Estimates for ideal, clean interfaces

Formula; Method; Remark; Ideal work of separation [J/m²]
Mo3Ge(100) (Pm-3n)/RuSi(110) (P2_13) interface; ML-estimated r2SCAN+rVV10; this method failed a lab check: work of separation; 4.26
Fm-3m Pd(111) on P63/mmc Na3P(10-10); ML-estimated r2SCAN+rVV10; this method failed a lab check: work of separation; 1.65
TaB2(10-12) (P6/mmm)/CuI(10-10) (P6_3mc) interface; ML-estimated r2SCAN+rVV10; this method failed a lab check: work of separation; 1.52
CuI(110) (F-43m)/Li3NbO4(110) (I-43m) interface; ML-estimated r2SCAN+rVV10; -; 0.44
Ru2Si(001) (Pnma)/Nb5Si3(100) (I4/mcm) interface; ML-estimated r2SCAN+rVV10; -; 4.22
LiPb(01-12) (R-3m)/Pb3O4(100) (Pbam) interface; ML-estimated r2SCAN+rVV10; this method failed a lab check: work of separation; 1.63
ZrPtGe(100) (Pnma)/BiI3(01-12) (R-3) interface; ML-estimated r2SCAN+rVV10; this method failed a lab check: work of separation; 2.32
P63/mmc Nb2GaC(10-10) on Amm2 La4O4Se3(110); ML-estimated r2SCAN+rVV10; this method failed a lab check: work of separation; 1.47
Pt(001) on CaCO3(10−14) (calcite structure); ML-estimated r2SCAN+rVV10; this method failed a lab check: a work of adhesion's change between two substrates; 0.78
Rh(111) (Fm-3m)/ZrRh3(110) (Pm-3m) interface; ML-estimated r2SCAN+rVV10; -; 4.41
P63/mmc Re(10-10) on C2/m Ta2Te3(20-1); ML-estimated r2SCAN+rVV10; -; 1.41
Pd(111) (Fm-3m)/BaAg5(0001) (P6/mmm) interface; ML-estimated r2SCAN+rVV10; -; 3
Mo3Ga(100) (Pm-3n)/BaSnF6(01-12) (R-3) interface; ML-estimated r2SCAN+rVV10; this method failed a lab check: work of separation; 0.92
YSi2(001) (I4_1/amd)/ZrW2(100) (Fd-3m) interface; ML-estimated r2SCAN+rVV10; -; 4.57
SrNiF6(11-20) (R-3m)/InGaO3(10-10) (P6_3/mmc) interface; ML-estimated r2SCAN+rVV10; -; 0.57
Ag(111) (Fm-3m)/Nb5Si3(101) (I4/mcm) interface; ML-estimated r2SCAN+rVV10; -; 2.45